Values estimated by a neural network for possibly hypothetical materials (not simulated directly)

When Sr₇Au₁₀ (space group P-4m2) is calculated with ML-r²SCAN, the bulk modulus of elasticity is 49 GPa.
We ran ML-r²SCAN on Mn₂Pd₃Au₄ (space group C2/m) and found that its d ln M/d ln V is 0.20.
When MgLaIr (space group P2₁/m) is calculated with ML-r2SCAN+rVV10, the ħω_p (max) is 3.30 eV.
We ran ML-r2SCAN+U on KFe3(SeO4)2(OH)6 (space group R-3m) and found that its average phonon frequency ⟨ω⟩ is 683 cm^-1.